{"compound": "beta-YF3-type lutetium fluoride", "method": "ML-HSE", "estimated lowest direct bandgap [eV]": 9.52}
{"compound": "Na4Dy14Fe7SnTe32", "space_group": "P21", "method": "ML-r2SCAN+rVV10", "remark": "4f levels left out", "estimated lowest direct bandgap [eV]": 0.50}
{"compound": "WGe2N4", "space_group": "R3m", "method": "ML-r²SCAN", "estimated lowest direct bandgap [eV]": 1.61}
{"compound": "CsAuCl4 (cesium tetrachloroaurate)", "space_group": "C222_1", "method": "ML-HSE", "estimated lowest direct bandgap [eV]": 2.97}
{"compound": "NaAgCO3", "space_group": "P1", "method": "ML-HSE", "estimated lowest direct bandgap [eV]": 3.71}
{"compound": "BiLu3O6", "space_group": "P-1", "method": "ML-r2SCAN+rVV10", "estimated lowest direct bandgap [eV]": 3.05}
{"compound": "In4Bi2Te9", "space_group": "P2_1/m", "method": "ML-HSE06+D3", "estimated lowest direct bandgap [eV]": 0.95}
{"compound": "Rh2In7Na2Cs4Br21", "space_group": "P4/mmm", "method": "ML-r2SCAN+rVV10", "estimated lowest direct bandgap [eV]": 1.10}
{"compound": "NaNb(AsO4)2", "space_group": "Pmna", "method": "ML-r²SCAN", "estimated lowest direct bandgap [eV]": 3.32}
{"compound": "ZnCuAg2Ba2F14", "space_group": "C2/c", "method": "ML-r²SCAN", "estimated lowest direct bandgap [eV]": 0.47}
{"compound": "SnBa4S4", "space_group": "P4_2/nmc", "method": "ML-HSE", "estimated lowest direct bandgap [eV]": 0.95}
{"compound": "HgTl2F6", "space_group": "Pnnm", "method": "ML-r²SCAN", "estimated lowest direct bandgap [eV]": 2.35}
{"compound": "CaKHF2", "space_group": "Pnma", "method": "ML-r²SCAN", "estimated lowest direct bandgap [eV]": 5.41}
{"compound": "LaCsCl4", "space_group": "P2_1/m", "method": "ML-HSE", "estimated lowest direct bandgap [eV]": 5.89}
{"compound": "PuNp2S6", "space_group": "R3m", "method": "ML-r2SCANh", "estimated lowest direct bandgap [eV]": 1.28}
{"compound": "CrAgCaF6", "space_group": "P-31c", "method": "ML-r2SCAN+U", "estimated lowest direct bandgap [eV]": 3.29}